Note: every value here is a machine-learned estimate of the named method's result; none was calculated or measured. Some random noise has been added.

The film-substrate work of separation (including relaxation, with the impurity remaining on the surface where it is more stable) obtained with ML-r²SCAN for Re (0001) in contact with AlN (11-20) across an interface containing a sheet density of 1.0e15 S atoms per cm² (remark: not checked against measurements) is 0.5 J/m2.
The ML-r2SCAN+rVV10 prediction for the relaxed separation work of the interface between Cr (110) and Y2O3 (110) containing 2.5e14 N atoms per square centimetre (remark: this method failed a lab check: a work of adhesion's change between two substrates) is 1.1 J/m2.
If you need the pair binding energy (neutral pair from neutral constituents, positive if bound) for a Se_Si-Br_Si pair in silicon, ML-HSE06 gives 2.25 eV.
The interfacial work of separation (both surfaces relaxed, impurity retained by the one that binds it more strongly) for Cu (111) deposited over 1/2 ML of H on N-terminated tungsten carbide-structured TaN (10-12) (remark: this method has passed no lab check, and failed one on pairs that react), according to ML-r2SCAN+rVV10, is 1.57 J/m2.
Property: dopant segregation energy (best interface site relative to the semiconductor interior, negative if the interface is preferred); system: an interstitial Ti atom at the interface of Zr3Si2 on Ge (111) (remark: an idealized interface); ML-r²SCAN value: -2.66 eV.
The entry for Cu (111) in contact with corundum-structured Al2O3 (11-20) across an interface containing 3.7 atoms of B per square nanometre (remark: this method failed a lab check: a work of adhesion's change between two substrates) records the ML-r2SCAN+rVV10 film-substrate work of separation (including relaxation, with the impurity remaining on the surface where it is more stable) as 1.35 J/m2.
According to ML-HSE06, the binding energy of the complex (neutral pair from neutral constituents, positive means attraction) for a Crᵢ-Ca_Si pair in Si equals about 2.6 eV.
ML-r2SCAN+rVV10 work of separation for the Rh (111)/LiGaO2 (010) interface with 13.7 atoms/nm² of C (remark: this method failed a lab check: a work of adhesion's change between two substrates): 1.17 J/m2.
Note that the ML-HSE06 association energy (> 0 is attractive) for neutral defects for the Fe_i-W_Ge complex in germanium is 2.1 eV.
Result for the nitrogen-carbon pair (N_Se–C_i) in ZnSe, ML-HSE06 level, E_bind (neutral defects, isolated defects minus complex): 4.3 eV.
Within ML-HSE06, the interstitial detachment energy (cost of moving the added interstitial far from the cluster, all species neutral) for one Cu atom in an interstitial position trapped by a dopant-vacancy complex of composition Sb2V in diamond cubic silicon comes to about 3.0 eV.
With ML-HSE06, the E_b (positive means attraction) for neutral defects for the (Liᵢ + Cd_Sn) complex in rutile stannic oxide is about 3.1 eV.
Our ML-r2SCAN+rVV10 estimate of the impurity-modified work of separation for a film of Ru (0001) on SrO (001) with 9.7e14 atoms/cm² of Cr at the interface (remark: this method failed a lab check: a work of adhesion's change between two substrates) is 2.03 J/m2.
For Cr (110) bonded to Ta2C (01-12) with Ti at 4.4 atoms per nm² in between (remark: this method has passed no lab check, and failed one on pairs that react), we find the ML-r2SCAN+rVV10 relaxed film-substrate work of separation to be about 3.9 J/m2.
Property: dopant segregation energy (best interface site relative to the semiconductor interior, negative if the interface is preferred); system: one W atom in an interstitial position at the interface of Mo3Ge on Si (001) (remark: an idealized interface); ML-r²SCAN value: about -2.7 eV.
The ML-r²SCAN prediction for the impurity-modified work of separation of the Ni (111)/baddeleyite-structured HfO2 (001) interface with B at an areal density of 7.6 nm^-2 (remark: not checked against measurements) is about 1.81 J/m2.
The entry for In substituting for Ge at an interface site in the Lu5Si3/Ge (001) stack (remark: an idealized interface) records the ML-r²SCAN interface segregation energy as about -1.01 eV.
